Estimates for ideal, clean interfaces

film of NbPd3(001) (I4/mmm) on Cr3Si(100) (Pm-3n) / ML-estimated r2SCAN+rVV10 / ideal work of separation (W_sep) 4.67 J m-2
film of TiSi(110) (Pnma) on Co2MnSn(110) (Fm-3m) / ML-estimated r2SCAN+rVV10 / ideal work of separation (W_sep) 3.1 J m-2
film of CaPtF6(11-20) (R-3) on SrS(100) (Fm-3m) / ML-estimated r2SCAN+rVV10 / ideal work of separation (W_sep) 0.91 J m-2
film of Al(111) (Fm-3m) on YScO3(110) (Pnma) / ML-estimated r2SCAN+rVV10 (remark: this method failed a lab check: work of separation) / ideal work of separation (W_sep) 1.44 J m-2
film of Pd4S(110) (P-421c) on Ag2ZnSiO4(010) (Pc) / ML-estimated r2SCAN+rVV10 (remark: this method failed a lab check: work of separation) / ideal work of separation (W_sep) 2.27 J m-2
film of Ni3Se2(10-11) (R32) on LaOBr(001) (P4/nmm) / ML-estimated r2SCAN+rVV10 (remark: this method failed a lab check: work of separation) / ideal work of separation (W_sep) 0.61 J m-2
I4mm BaSrTi2O6(110) [perovskite (100)] on Cmcm DyCl3(001) / ML-estimated r2SCAN+rVV10 / ideal work of separation (W_sep) 0.4 J m-2
film of Co(0001) (P63/mmc) on MgB4(100) (Pnma) / ML-estimated r2SCAN+rVV10 (remark: this method failed a lab check: work of separation) / ideal work of separation (W_sep) 2.63 J m-2
CuPd(110)/Si3N4(10−10) (β-silicon nitride type) stack / ML-estimated r2SCAN+rVV10 (remark: this method failed its lab check) / separation work 2.31 J m-2
film of Ta2C(0001) (P-3m1) on SrTiO3(100) (Pm-3m) / ML-estimated r2SCAN+rVV10 (remark: this method failed a lab check: work of separation) / ideal work of separation (W_sep) 3.07 J m-2
film of CaO(100) (Fm-3m) on LiCoO2(0001) (R-3m) / ML-estimated r2SCAN+rVV10 / ideal work of separation (W_sep) 1.51 J m-2
Pm-3m TbZn(110) on I-42d CuGaSe2(101) / ML-estimated r2SCAN+rVV10 (remark: this method failed a lab check: work of separation) / ideal work of separation (W_sep) 2 J m-2
film of HfH2(112) (I4/mmm) on Sn(110) (I41/amd) / ML-estimated r2SCAN+rVV10 / ideal work of separation (W_sep) 1.76 J m-2
film of AlSb(110) (F-43m) on B6As(10-11) (R-3m) / ML-estimated r2SCAN+rVV10 / ideal work of separation (W_sep) 2 J m-2
I4/mmm Ca4Bi2O(001) on F-43m BP(110) / ML-estimated r2SCAN+rVV10 / ideal work of separation (W_sep) 0.86 J m-2
film of TaSe3(001) (P21/m) on Re(10-11) (P63/mmc) / ML-estimated r2SCAN+rVV10 / ideal work of separation (W_sep) 2.71 J m-2
film of TiTc(111) (Pm-3m) on DyH2(111) (Fm-3m) / ML-estimated r2SCAN+rVV10 / ideal work of separation (W_sep) 2.73 J m-2
Fm-3m Co(100) on I-42d ZnGeAs2(100) / ML-estimated r2SCAN+rVV10 (remark: this method failed a lab check: work of separation) / ideal work of separation (W_sep) 2.72 J m-2
film of Ni2B(101) (I4/mcm) on NbN(10-12) (P-6m2) / ML-estimated r2SCAN+rVV10 / ideal work of separation (W_sep) 4 J m-2
film of BaMoO3(110) (Pm-3m) on ZnGa2O4(110) (Fd-3m) / ML-estimated r2SCAN+rVV10 (remark: this method failed a lab check: work of separation) / ideal work of separation (W_sep) 2.74 J m-2
film of NaNO3(10-11) (R-3c) on BiNbO4(010) (Pnna) / ML-estimated r2SCAN+rVV10 / ideal work of separation (W_sep) 0.43 J m-2
Fm-3m Au(111) on C2/m In2Ge2O7(110) / ML-estimated r2SCAN+rVV10 (remark: this method failed a lab check: work of separation) / ideal work of separation (W_sep) 0.85 J m-2
film of Ir2P(111) (Fm-3m) on ZnSe(110) (F-43m) / ML-estimated r2SCAN+rVV10 (remark: this method failed a lab check: work of separation) / ideal work of separation (W_sep) 1.28 J m-2
film of BaNbO3(100) (Pm-3m) on YB4(100) (P4/mbm) / ML-estimated r2SCAN+rVV10 / ideal work of separation (W_sep) 2.59 J m-2